Values estimated by a neural network for known or invented materials (not first-principles results):

ML-r2SCAN+U run on triclinic CuNi9O10 [P-1, triclinic], (120) surface, from the bulk band edges finished: electron affinity χ = 3.46 eV
ML-r²SCAN run on Ta2Ga6Ni3Ru2Pt3 [R-3m] finished: solar absorptance of an opaque sample = 44.0 %
ML-r2SCAN+rVV10 and r2SCAN run on tetragonal CdMn2Te4Zn [P-42m, tetragonal] finished: average ħω_LO = 23.1 meV
ML-r2SCAN+rVV10 run on hexagonal FHOSn [P63mc, hexagonal] finished: net spin moment = 0.000 μB/atom
ML-r²SCAN run on hexagonal AsH5IrSr3 [P-6, hexagonal] finished: volume = 16.6 Å^3/atom
ML-r2SCAN+rVV10 run on rhombohedral Bi4S3 [R-3m, rhombohedral] finished: vibrational free energy at 50 K = 20.3 meV per atom
ML-r²SCAN run on triclinic AlCa2FGe2O9Ti [P-1, triclinic] finished: energy separation between the two highest valence bands = 0.013 eV
ML-r²SCAN run on orthorhombic FeLa2Mg [Cmcm, orthorhombic] finished: spin polarisation P(E_F) = -6 %
ML-r²SCAN run on Y2Hf3Ti2Ir3 [Pm] finished: density of states at the Fermi level = 0.86 per eV per atom
ML-r2SCAN+U shifted to the HSE06 gap run on rhombohedral CrMn2O6Sb [R32, rhombohedral] finished: long-wavelength refractive index = 2.06
ML-r²SCAN run on orthorhombic CaGaV [Cmmm, orthorhombic] finished: Im ε_inter at ħω = 1.5 eV = 19.7
ML-r2SCAN+rVV10 run on orthorhombic KMnSe3Sm [Cmcm, orthorhombic] (remark: 4f moments left out) finished: largest atomic magnetic moment = 4.2 μ_B
ML-r²SCAN run on trigonal AlMg3Si5Zn [P3m1, trigonal] finished: total DOS at the Fermi energy = 0.211 per eV per atom
ML-r²SCAN run on Zn6Cu4MoW [Amm2] finished: spontaneous magnetization = 0.013 T
ML-r2SCAN+rVV10 run on tetragonal In3RbSe4 [I422, tetragonal] finished: cohesion energy = 3.26 eV per atom
ML-r²SCAN run on Ra2Gd(CO3)2F3 [Pbcn], at 300 K finished: κ_ph = 1.32 W/m·K
ML-r2SCAN+rVV10 run on tetragonal TiGa3(001)/cubic BaO(100) interface finished: shortest interfacial contact distance = 1.93 angstrom
ML-r²SCAN run on tetragonal MnRh4Sn2Zn [P4/mmm, tetragonal] finished: universal anisotropy = 0.31
ML-r2SCAN+rVV10 run on trigonal BCeGeO5 [P31, trigonal] finished: spontaneous magnetization = 0.124 T
ML-r2SCAN+U and HSE06 run on 1:2 ordered perovskite Ba3Nb2NiO9 finished: centre of the most intense infrared absorption band = 207 cm-1
ML-r2SCAN+U shifted to the HSE06 gap run on tetragonal MnO7Sn2Sr2 [P-421m, tetragonal] finished: zero-frequency electronic birefringence Δn(0) = 0.0203
ML-r²SCAN run on tetragonal CoCu4S4 [I-42m, tetragonal] finished: d ln M/d ln V = 0.37
ML-r²SCAN run on rhombohedral F6MgPb [R-3, rhombohedral], 300 K finished: median τ of heat-carrying phonons = 9.6 ps
ML-r2SCAN with spin–orbit coupling run on monoclinic I4STaTl [C2, monoclinic] finished: valence-band spin-splitting constant = 0.2130 eV Å